Predictions of a model fitted to DFT for known or invented materials (not first-principles results).

Pd2CuSe7 [F-43m] was studied in ML-HSE06, where its predicted band gap Eg equals 0.00 eV.

The (10-10) surface of CaYCuAs2 [P63mc] was studied in an ML model of the study of adsorption in HSE06+D4 (starting from r2SCAN's structures), where its E_ads(S) from HSE06+D4 equals -1.45 eV.

Within ML-r²SCAN, W3Lu on amorphous Al2O3 (remark: a learned potential made the glass; this method failed a lab check) is found to have an EWF of 3.56 eV.

Within ML-r2SCAN+rVV10, Co2GaRh3S8(10-11) surface [R-3m] is found to have a valence band maximum below the vacuum level of 5.23 eV.

CsAg2PSe3S [Ama2] was studied in ML-r²SCAN, where its average electron effective mass equals 0.41 mₑ.

CrBiSe3(10-3) surface [P21/m] (from the bulk band edges) was studied in ML-HSE06, where its valence band maximum below the vacuum level equals 5.34 eV.

Within ML-r2SCAN with HSE06's shift, amorphous Te0.67As0.17Ge0.16 (remark: a learned potential made the glass; this method failed a lab check) is found to have a predicted Tauc gap energy ET of 0.65 eV.

Within ML-r²SCAN, a neutral Al vacancy in Hf3AlN [Pm-3m] (Al-rich) is found to have a formation energy of 2.07 eV.

HfO(NO3)2 [P-1] was studied in ML-HSE06, where its predicted band gap Eg equals 4.94 eV.

Within ML-r²SCAN, the (110) surface of LaCo2Si [Cmcm] is found to have an electron work function of 2.51 eV.

Within ML-r²SCAN, amorphous Si0.97Ta0.03Ox (remark: a learned potential made the glass) is found to have a predicted energy gap including band tails of 5.06 eV.

Within ML-r²SCAN, Fe4Ta18O51 [C2/m] is found to have a formation enthalpy of -2.90 eV atom⁻¹.

Within ML-r²SCAN, the interface between crystalline InRe and amorphous ZrO2 (remark: a learned potential made the glass; this method failed a lab check) is found to have an EWF of 4.03 eV.

Neutral V_{O} in Ta6O7 [P-1] (O-rich) was studied in ML-r²SCAN, where its formation energy equals 5.20 eV.

amorphous In0.39W0.3Hf0.19Si0.12Ox was studied in ML-r²SCAN (remark: a learned potential made the glass), where its static dielectric constant equals 12.7.

Within ML-r²SCAN, the interface between crystalline Hf3NbN4 and amorphous Al2O3 (remark: a learned potential made the glass) is found to have a work of separation W_sep without relaxation of 0.99 J/m².

Sc4ZrN4 [R-3m] was studied in ML-HSE06, where its predicted band gap Eg equals 0.00 eV.

Within ML-r2SCAN+rVV10, fluorite-structured SrF2(111) covered by Re(0001) (remark: this method failed a lab check) is found to have a W_sep of 0.55 J/m².

Within ML-r2SCAN+rVV10 with HSE06 band edges, orthorhombic perovskite-structured LaInO3(010) covered by Co(0001) is found to have an n-type SBH of 1.77 eV.

Within ML-r²SCAN, ScNi2Au [P4/mmm] is found to have a formation enthalpy of -0.50 eV atom⁻¹.

AlBiC2O6 [R-3] was studied in ML-DD-RSH-CAM with spin-orbit coupling, where its predicted band gap Eg equals 5.56 eV.

SrGe2O5 [P-1] was studied in ML-r²SCAN, where its high-frequency relative permittivity equals 3.56.

RbSb(111) surface [P212121] (from the bulk band edges) was studied in ML-HSE06, where its valence band maximum below the vacuum level equals 2.59 eV.

A neutral Sc vacancy in CsScTe2 [P63/mmc] (Sc-rich) was studied in ML-r2SCAN+rVV10, where its formation energy equals 6.09 eV.

Cu3Au(111) on Si-ended Ti3SiC2(0001) (312 MAX structure) was studied in ML-r2SCAN+rVV10 (remark: this method failed a lab check), where its W_sep equals 3.04 J/m².

K13Na7H12Cl8 [Pc] was studied in ML-HSE06, where its predicted band gap Eg equals 4.82 eV.

Within ML-HSE06, Al2Si2Ni4O11 [R3] is found to have a high-frequency relative permittivity of 3.37.

Within ML-r2SCAN+rVV10 with HSE06 band edges, GaAs(110) covered by ScPdSb(100) is found to have a valence-band offset (ScPdSb minus GaAs) of 0.78 eV.

Within ML-r2SCAN+rVV10, amorphous Te0.84Se0.11Ge0.05 (remark: a learned potential made the glass) is found to have a Young's modulus (Y) of 18.5 GPa.

Within ML-r2SCAN+rVV10, the (001) surface of Sn2Ag3SePO3F2 [P-1] (from the bulk band edges) is found to have a valence band maximum below the vacuum level of 5.50 eV.

Y6Pb3AsS2 [C2/m] was studied in ML-r²SCAN, where its ωp equals 2.83 eV.

Within ML-r2SCAN+rVV10, C12H14N2 [P21] is found to have an effective mass (holes) of 5.3 mₑ.